Machine-learning estimates:

We ran ML-HSE06 on a learned potential's paths on Li migration by the interstitial mechanism in BaTbLiS3 (Cmcm) (charge: 1, path: the easiest) and found that its migration barrier is 0.64 eV.